Estimated by a model fitted to DFT

At the ML-estimated HSE06 level, the Si_O substitutional defect and the Cd-on-Ga substitution on neighbouring sites in β-Ga2O3 (remark: shallow levels aren't counted) shows a +3/+1 level relative to the VBM of 2.65 eV.

According to surrogate HSE06, selenium replacing an oxygen atom next to zirconium on the tin site in rutile SnO2 (remark: shallow levels aren't counted) has a +4/+2 level, VBM-referenced of 0.64 eV.